This document contains no calculations or measurements, only machine-learned estimates of what each named method would give. Some random noise has been added.

The short answer is that the ML-estimated HSE06 pairwise binding energy for Sb at a site normally held by Zr with an extra B atom between lattice sites as its nearest neighbour in monoclinic ZrO2 (remark: all defects neutral) is about 1.74 eV.
Applied to the Mn interstitial paired with one Mn atom in place of a host W atom at nearest-neighbour distance in bulk 2H-WSe2, ML-estimated HSE06 gives the pair binding energy (neutral charge states, negative if unbound) as 2.51 eV.
The neutral-pair binding energy that ML-estimated HSE06 assigns to a pair of adjacent defects in β-Si3N4 comprising an interstitial Pd atom and substitutional Sc on the Si site is 4.01 eV.
This section concerns Se on the O sublattice with interstitial Sc as its nearest neighbour in θ-Al2O3, whose neutral-pair binding energy (positive when the pair is more stable than its separate neutral parts) in ML-estimated HSE06 is -0.23 eV.
For the defect formed when an empty Se lattice site captures an interstitial Cu atom in ZnSe (F-43m), the neutral binding energy (referenced to the two isolated neutral defects, positive if pairing is favoured) at the ML-estimated HSE06 level of theory is about 1.7 eV.
If ML-estimated HSE06 is used for the nearest-neighbour pair of one Sb atom in place of a host As atom and the Cd_B substitutional defect in zinc-blende BAs, the resulting pair stabilization energy (energy saved by combining two neutral defects into a neutral complex) is 0.3 eV.
Here the defect-defect binding energy for one Pd atom in an interstitial position paired with H occupying one O site at nearest-neighbour distance in α-Al2O3 (remark: all defects neutral) is given by ML-estimated HSE06 as 5.78 eV.
Using ML-estimated HSE06, we find that the binding energy (neutral pair relative to its separate neutral parts, positive if bound) for the Te monovacancy paired with vanadium substituting for Zn at nearest-neighbour distance in ZnTe (F-43m) is about 0.8 eV.
[ML-estimated HSE06] The pair binding energy for the nearest-neighbour configuration of the Cl interstitial and a vacancy left by a missing Si atom in Si2N2O (remark: all defects neutral) is 5.5 eV.
